Co2AlB2 in Cmmm by ML-r²SCAN -> incompressibility 228 GPa